Surrogate-model predictions

crystal, space group, case, theory, result
α-quartz SiO2, -, N_O-Na_Si complex, ML-HSE06, binding energy for all-neutral constituents 3.61 eV
wurtzite AlN, -, nearest-neighbor pair of a Li_i interstitial and C at a N site, ML-HSE06, E_B (neutral) 4.9 eV
wurtzite GaN, -, Li on the Ga sublattice in the first coordination shell of a single Sn atom replacing Ga, ML-HSE06, fixed-charge binding energy for Li_Ga(0) + Sn_Ga(+1) → Li_Ga–Sn_Ga(+1) 0.26 eV
4H-SiC, P63mc, Ga substituting for Si beside a Ga atom occupying a C site, estimated HSE06, "complex binding energy, Ga_C(0) + Ga_Si(-1) → Ga_C–Ga_Si(-1) 0.24 eV"
α-Al2O3, -, nearest-neighbour pair of S at a site normally held by O and Se substituting for O, ML-estimated HSE06, binding energy (positive if they attract) (Fermi level at mid-gap) 0.3 eV
monoclinic HfO2, P21/c, Si_Hf-C_i complex, ML-predicted HSE06, pair binding energy at total charge -2 2 eV
bixbyite In2O3, -, interstitial C beside W replacing an In atom, ML-HSE06, binding energy with pair and constituents neutral 1.76 eV
"Hf0.5Zr0.5O2 in hafnia's polar orthorhombic form, with Hf and Zr in alternate (001) planes", -, 1NN complex of Be substituting for Hf with In on the Hf sublattice, ML-predicted HSE06, defect-pair binding energy for Be_Hf(0) + In_Hf(-1) → Be_Hf–In_Hf(-1) 0.93 eV
monoclinic Ga2O3, -, vacancy of Ga next to interstitial O, estimated HSE06, binding energy associated with v_Ga(-3) + O_i(0) → v_Ga–O_i(-3) 0.78 eV